Ca4Co7NiF24 (P4_2/mnm) by ML-r²SCAN+U => predicted energy band gap 3.8 eV
Cr3B7O13Br (F-43c) by ML-r²SCAN+U => shear modulus G 108 GPa